## Fe3Cu3Ge2 (Amm2)
ML-DFT (r2SCAN) results
ΔE_f: 0.0 eV/atom

## hexagonal BeO(10-10)/tetragonal LaOF(001) heterojunction
ML-r2SCAN+rVV10 with HSE06 band edges results
VBO (BeO relative to LaOF): -0.7 eV

## TaPd2 deposited on Si(110), with segregated Sc
ML-DFT (r2SCAN) results
interfacial energy: -0.3 J/m^2

## SmRh3B2 (P6/mmm), (10-11) surface
ML-RPBE results
E_ads(H) from RPBE: -0.6 eV

## Mg2CdTe3 (Cmc21), Mg on Te's site
ML-r2SCAN+rVV10 with HSE06 band edges results
remark: further charges may be stable
(−1/0) thermodynamic transition level above the valence band edge: 2.3 eV

## Si0.95Sr0.05O1.254N0.464 glass
ML-hybrid DFT (HSE06) results
remark: a learned potential made the glass
predicted energy gap including band tails: 4.6 eV

## cubic GaSb(100) contacted by hexagonal NbSe2(0001)
ML-r2SCAN+rVV10 with HSE06 band edges results
remark: this method failed a lab check
Φ_Bn: 0.7 eV

## ZnNi (P4/mmm), (101) surface plane
ML-RPBE results
E_ads(O) from RPBE: 0.5 eV

## TaFe6Al5 (P6/mmm), Ta vacancy hopping, path: the easiest
ML-r2SCAN on a learned potential's paths results
barrier height for migration: 2.3 eV

## La3Te2 (P-3m1), (0001) surface plane
ML-RPBE results
CO adsorption energy (RPBE): -2.1 eV

## superhydrous phase B (Mg10Si3O14(OH)4) (Pnnm)
ML-DFT (r2SCAN) results
effective mass of electrons: 0.5 m_0

## rhombohedral MoS2(0001)/monoclinic ZrS3(001) heterojunction
ML-r2SCAN+rVV10 with HSE06 band edges results
VBO (MoS2 relative to ZrS3): 1.0 eV

## Ge50Si14Se26Te10 glass
ML-r2SCAN with HSE06's shift results
remark: a learned potential made the glass; this method failed a lab check
predicted E_Tauc: 0.7 eV

## Sc6Se3S2 (R-3m)
ML-r2SCAN+rVV10 results
ω_p: 2.5 eV

## Li2WO3(TeO3) (P2_1/c), (102) surface plane
ML-DFT (r2SCAN) results
surface energy γ: 0.4 J/m^2

## CaTi2SnO6 (Pmn2_1)
ML-DFT (r2SCAN) results
shear modulus of elasticity: 60 GPa